Estimated by a model fitted to DFT

Au (111)/SiTe2 (10-10) junction / ML-estimated r2SCAN+rVV10 / ideal work of separation: 0.88 J/m²
Ta2B (001)/Al (110) junction / ML-estimated r2SCAN+rVV10 / ideal work of separation: 3.64 J/m²
ThN (100)/Li (110) junction / ML-estimated r2SCAN+rVV10 / ideal work of separation: 1.3 J/m²
Pt3Si (11-1)/Pd2Si (11-21) junction / ML-estimated r2SCAN+rVV10 / ideal work of separation: 3.17 J/m²
Ta2B (001)/Co2MnGa (110) junction / ML-estimated r2SCAN+rVV10 / ideal work of separation: 4.78 J/m²
PaAs (100)/Mg3Sb2 (01-11) junction / ML-estimated r2SCAN+rVV10 (remark: this method failed a lab check: work of separation) / ideal work of separation: 0.68 J/m²
Nd (0001)/Ti5Si3 (0001) junction / ML-estimated r2SCAN+rVV10 / ideal work of separation: 2.79 J/m²
ThP (100)/TmAu (100) junction / ML-estimated r2SCAN+rVV10 / ideal work of separation: 2.02 J/m²
Fd-3m La2Sn2O7(100) on Fm-3m CdO(100) / ML-estimated r2SCAN+rVV10 / ideal work of separation: 1.12 J/m²
ZnGa2S4 (100)/RbSmO2 (10-14) junction / ML-estimated r2SCAN+rVV10 / ideal work of separation: 0.57 J/m²
Zr (0001)/Mo2C (110) / ML-estimated r2SCAN+rVV10 (remark: this method has passed no lab check, and failed one on pairs that react) / ideal work of separation: 4.81 J/m²
P63/mmc Be(10-11) on I-42d CdSiAs2(110) / ML-estimated r2SCAN+rVV10 (remark: this method failed a lab check: work of separation) / ideal work of separation: 1.38 J/m²